However they are worded, all statements below give machine-learned estimates of the named method's results, not calculations or measurements. Some random noise has been added.

Method: surrogate r2SCAN; property: relaxed separation work; structure: a layer of Ag(111) on a substrate of B-ended TiB2(0001) (aluminium diboride structure) with 1.8e14 atoms/cm² of Cl sandwiched between them (remark: not checked against measurements); value: 1.2 J/m².
In the surrogate r2SCAN description of Ta(110) deposited over 0.62 ML of Ti on anti-rutile-type Ti2N(111) (remark: not checked against measurements), the interfacial work of separation is about 2.7 J/m2.
Result for Sc(0001) bonded to ζ-Fe2N-type W2C(111) with 1.1e15 atoms/cm² of O in between (remark: not checked against measurements), surrogate r2SCAN level, interfacial work of separation (both surfaces relaxed, impurity retained by the one that binds it more strongly): about 2.01 J/m2.
For a system consisting of the NiAl(110)/YF3(010) (β-YF3 structure) stack with Zr at 0.56 monolayer coverage between the layers (remark: this method failed a lab check: a work of adhesion's change between two substrates), the surrogate r2SCAN+rVV10 interfacial work of separation (both surfaces relaxed, impurity retained by the one that binds it more strongly) is 0.9 J/m2.
Result for Pd(111) on PtCoO2(11-20) (delafossite structure) with 6.1e14 atoms/cm² of Mg between them (remark: this method has passed no lab check, and failed one on pairs that react), surrogate r2SCAN+rVV10 level, relaxed separation work: about 3.0 J/m².
Method: surrogate r2SCAN; property: work of separation (relaxed separated slabs minus the joined interface, per unit area, with the impurity on its preferred side); structure: the CuPd(110)/PtCoO2(11-20) (delafossite structure) stack with S at an areal density of 11.3 nm^-2 between the layers (remark: not checked against measurements); value: 1.1 J/m².
